Formula  Symmetry  Case  Theory  Surface energy σ [J/m^2]
Ti4CuO2  R-3m  (11-20) surface  ML-DFT (r2SCAN)  1.74
Co9Ge4H2  Fmm2  (100) surface  ML-DFT (r2SCAN)  1.30
(001) BaTb2O4 surface  Pnma  -  ML-DFT (r2SCAN)  0.96
(112) Y2NiB3 surface  Pmmm  -  ML-DFT-PBEsol  1.65
Ca2SiO4  C2  (100) surface  ML-DFT (r2SCAN)  0.94
(001) Ba2ZnN surface  Pnma  -  ML-r2SCAN+rVV10  0.48
Y6(GeH2)2As5  C2/m  (101) surface  ML-rev-vdW-DF2  0.89
(110) Zr3Fe4Si4 surface  Immm  -  ML-DFT (r2SCAN)  2.21